Values estimated by a neural network for real and hypothetical materials (not calculations):

compound	space group	method	remark	maximum zone-center phonon frequency (no LO-TO splitting) [cm^-1]
HfPN3	C2/c	ML-r²SCAN	without LO-TO splitting	1110
MgSe2O7	P-1	ML-HSE	without LO-TO splitting	1044
K2Mg3Se4	C222	ML-r2SCAN+rVV10	without LO-TO splitting	355
Sr4ZrN4 (strontium zirconium nitride)	P-1	ML-r²SCAN	without LO-TO splitting	652
Na2ReSn2F14	P21	ML-r2SCAN+U	without LO-TO splitting	673
BaSbFeO4	P2_1/m	ML-r²SCAN	without LO-TO splitting	763
Sr2MnTiO6 (strontium manganese titanium oxide)	P2_1/c	ML-r2SCAN+U	without LO-TO splitting	829
VSe3S8	R-3m	ML-r2SCAN+rVV10	without LO-TO splitting	410
Cu3SnGeMo3O12	P2_1/c	ML-r²SCAN	without LO-TO splitting	763
GeCr3N8	Cm	ML-r2SCAN+U	without LO-TO splitting	1451
LiCoP2O7	P2_1	ML-r2SCAN+U	without LO-TO splitting	1211
Ca3AlN3 (calcium aluminum nitride)	P6_3/m	ML-r²SCAN	without LO-TO splitting	723
silver gallium ditelluride (AgGaTe2)	I-42d	ML-r2SCAN+rVV10	without LO-TO splitting	204
magnesium dititanate (MgTi2O5)	P-1	ML-r²SCAN	without LO-TO splitting	828
K4CoO4 (potassium cobalt oxide)	P4_2/nmc	ML-r2SCAN+U	without LO-TO splitting	685
RbLiZrTe3 (rubidium lithium zirconium telluride)	P-4m2	ML-r2SCAN+rVV10	without LO-TO splitting	324
BrInSe2	I-42m	ML-r2SCAN+rVV10	without LO-TO splitting	236
Rb2SnAs2 (rubidium tin arsenide)	Ibam	ML-r2SCAN+rVV10	without LO-TO splitting	231
C20H14O2	P-1	ML-r²SCAN	without LO-TO splitting	3228
Eu(TeO3)Br	P6_3mc	ML-r2SCAN+U	without LO-TO splitting	763
Li5OsO6	C2/m	ML-HSE	without LO-TO splitting	807
Fr4ScAgSnTe6	Imma	ML-r2SCAN+rVV10	without LO-TO splitting	222
RbK2Ho(PO4)2	P-3m1	ML-r2SCANh	without LO-TO splitting	1173
SiSn2GeSe6	Cm	ML-r2SCAN+rVV10	without LO-TO splitting	427